Machine-learning estimates, not calculations

{"formula": "polar orthorhombic HfO2", "case": "S on O's site next to interstitial Li", "xc": "ML-HSE06", "remark": "shallow levels aren't counted", "-1/-2 transition level relative to the CBM (downward) [eV]": 0.23}